Surrogate-model predictions

{"compound": "SnO2(100)/Be(0001) interface", "method": "ML-predicted r2SCAN+rVV10", "remark": "this method failed a lab check: a work of adhesion's change between two substrates", "work of separation W_sep [J/m2]": 3.1}